Zr5Si3(10-10) contact to Ba3As14(010) / ML-r2SCAN+rVV10 with HSE06 band edges (remark: this method failed a lab check) / electron barrier: 1.01 eV
LaCo5/silicon(001) / ML-DFT (r2SCAN) / interface energy: -0.24 J/m²
barytocalcite BaCa(CO3)2, interstitial Ca / ML-r2SCAN with HSE06 band edges (remark: further charges may be stable) / transition level above valence band (+1/0): 4.18 eV
PbNiTeO6 (space group P312) / ML-r2SCAN+U / static dielectric constant: 13.1
Al alloyed with H (T = 400 K) / ML-DFT (r2SCAN) / free energy of segregation to grain boundaries: -0.23 eV
Rh4Pd15OsPt20 (space group I4/m) / ML-DFT-PBEsol / shear modulus: 82 GPa
a-B2O3–TiO2 (73.9 mol% B2O3, 26.1 mol% TiO2) / ML-r2SCAN with HSE06's shift (remark: a learned potential made the glass; this method failed a lab check) / estimated Tauc gap: 4.96 eV
Cs2CoO2(OH) (space group Pnma) / ML-hybrid DFT (HSE06) / estimated band gap: 3.70 eV
ZrIr3(100) on an yttrium oxyfluoride (0001) substrate / ML-r2SCAN+rVV10 (remark: this method failed a lab check) / work of separation: 0.75 J/m²
CuAu(001) contact to cubic lanthanum oxide (110) / ML-r2SCAN+rVV10 with HSE06 band edges (remark: this method failed a lab check) / electron barrier: 1.41 eV
Th4O5H6 (space group P21/m) / ML-DFT (r2SCAN) / shear modulus: 64 GPa
GeO (001) (space group Cmcm), from the bulk band edges / ML-r2SCAN+rVV10 / ionization potential: 5.12 eV
MgPdO3 (space group R3c) / ML-DFT (r2SCAN) / electronic permittivity: 10.5
C6H17AsN2O5 (space group P-1) / ML-r2SCAN+rVV10 / hole mass: 18.3 m_e
Mg2SnSiAs4 (space group I-4), Sb replacing Sn, at the chemical potential limit most favorable to the defect / ML-r2SCAN with HSE06 band edges (remark: further charges may be stable) / formation energy with Fermi level in mid gap: 0.81 eV
NaZnP (space group P4/nmm), interstitial H, in the growth that favours it most / ML-r2SCAN with HSE06 band edges (remark: further charges may be stable) / formation energy with Fermi level in mid gap: 1.95 eV
Lu4Sc2Ni3 (space group I4/m) / ML-DFT (r2SCAN) / bulk modulus: 71 GPa
Ag2P2O5F2 (space group P-1) / ML-DFT (r2SCAN) (remark: without LO-TO splitting) / highest zone-center phonon frequency: 1213 cm⁻¹
InGa3As4 (space group P-43m), Sn on In's site, in the growth that favours it most / ML-r2SCAN with HSE06 band edges (remark: further charges may be stable) / formation energy with Fermi level in mid gap: -0.11 eV
MoRh3/3C-SiC(110) / ML-DFT (r2SCAN) / interface energy: 1.67 J/m²
KVO3 (space group R-3) / ML-r2SCAN+rVV10 / mean electron effective mass: 7.3 electron masses
zirconium nitride (100)/1L platinum ditelluride junction / ML-r2SCAN+rVV10 / unrelaxed work of separation: 1.38 J/m²
PdSi (011) (space group Pnma) / ML-RPBE / adsorption energy of C by RPBE: 3.38 eV
Nb2PtB (space group Cmcm) / ML-DFT (r2SCAN) / plasma frequency: 4.02 eV